Predictions of a model fitted to DFT for real and hypothetical materials.

We ran ML-HSE06 on a native Te interstitial (Teᵢ) in trigonal ordered MgTe₀.₈Se₀.₂ [P3m1, trigonal] (remark: further charges may be stable) and found that its transition level above valence band (+1/0) is 0.45 eV.

We ran ML-r2SCAN with HSE06's shift on amorphous tin zinc zirconium indium oxide (Zn/(Sn+Zn+Zr+In) = 0.22, Zr/(Sn+Zn+Zr+In) = 0.08, In/(Sn+Zn+Zr+In) = 0.05) (remark: a learned potential made the glass; this method failed a lab check) and found that its estimated Tauc gap is 2.48 eV.

We ran ML-r2SCAN on a neutral S vacancy (V_S) in orthorhombic AgHfKSTe₂ [Pnma, orthorhombic] (S-rich) and found that its defect formation energy is 3.12 eV.

We ran ML-r2SCAN+rVV10 on the (010) surface of Y3SiSe2 [Immm] and found that its surface energy is 0.85 J/m2.

When amorphous scandium lanthanum titanium oxide (La/(Sc+La+Ti) = 0.2, Ti/(Sc+La+Ti) = 0.05) is calculated with ML-r2SCAN (remark: a learned potential made the glass), the estimated gap with tail states is 3.70 eV.

We ran ML-r2SCAN on cubic ordered Mg₀.₂₅Cd₀.₇₅Se [P4̄3m, cubic] and found that its mean lattice thermal conductivity with one isotope of each element at 300 K by the Boltzmann equation in r2SCAN is 5.3 W/(m K).

When monoclinic C₅H₆N₃NaO₇ (012) [P2₁/m, monoclinic] is calculated with ML-r2SCAN+rVV10, the surface energy is 0.24 J/m2.

We ran ML-r2SCAN on crystalline Lu on amorphous Al2O3 (remark: a learned potential made the glass) and found that its unrelaxed work of separation is 4.83 J/m².

When the (201) surface of BaNiScGaSnO3 [P4/nmm] is calculated with ML-r2SCAN, the surface energy is 0.74 J/m2.

We ran ML-r2SCAN on rhombohedral MgSSc₂ [R3m, rhombohedral] and found that its bulk modulus is 61 GPa.

We ran ML-r2SCAN+rVV10 on monoclinic PdSm₆Zn₅ [C2/m, monoclinic] and found that its shear modulus is 30.0 GPa.

When amorphous Si–Sb–Se (11 at.% Si, 9 at.% Sb and 80 at.% Se) is calculated with ML-r2SCAN (remark: a learned potential made the glass), the static dielectric constant is 9.9.

When monoclinic HgTe₃Zn₂ [Cc, monoclinic] (at 300 K) is calculated with ML-r2SCAN+rVV10, the isotopically pure lattice thermal conductivity is 1.74 W/(m K).

When monoclinic DyNa₂ScTe₄ [P2/m, monoclinic] is calculated with ML-r2SCAN+rVV10 (remark: 4f levels left out), the estimated band gap is 1.15 eV.

When Fe–Zr–Co–Si glass (67 at.% Fe, 24 at.% Zr, 7 at.% Co and 2 at.% Si) is calculated with ML-r2SCAN (remark: a learned potential made the glass; the modulus is about 15% above a fully relaxed glass's), the Young's modulus is 118 GPa.

When a Gd dopant on a Ca site (Gd_Ca) in orthorhombic monocalcium aluminate [Pnma, orthorhombic] is calculated with an ML model of the study of a defect (r2SCAN, against HSE06's band edges, with one trapped carrier's self-interaction removed) (remark: further charges may be stable), the defect's formation energy in mid-gap, under the growth that favours it is -1.01 eV.

When the NiBi₂/ZnO(0001) metal-semiconductor junction is calculated with ML-r2SCAN, the interface energy is 0.91 J/m².

We ran ML-r2SCAN+rVV10 on monoclinic diphosphorus pentoxide [P2₁/m, monoclinic] and found that its static permittivity is 5.76.

When the interface of Ca₀.₅Pb₀.₅ZrO₃ with BiLuO₃, (001) orientation, at the in-plane lattice constant of Ba₀.₅Sr₀.₅Zr₀.₇₅Hf₀.₂₅O₃ is calculated with an ML model of a dielectric-dependent hybrid + SOC (remark: this method failed a lab check), the hole barrier from the first layer into the second is -0.06 eV.

We ran ML-r2SCAN on CoRhN6 [P-31m] and found that its shear modulus is 67 GPa.

We ran ML-HSE06 on trigonal Ba₁₁Ca₆Ga₃O₃₁Rh₂ [P3̄m1, trigonal] and found that its estimated band gap is 0.51 eV.

When Ba12Al14O33 [I-4] is calculated with ML-r2SCAN, the bulk modulus is 87 GPa.

We ran ML-r2SCAN on monoclinic GeLa₂NiSi (101) [C2/m, monoclinic] and found that its surface energy is 0.89 J/m2.

We ran ML-HSE06 on a Mg dopant on a Cu site (Mg_Cu) in tetragonal As₂CuGa₃Te₂ [P4̄m2, tetragonal] (remark: further charges may be stable) and found that its transition level above valence band (+1/0) is 0.95 eV.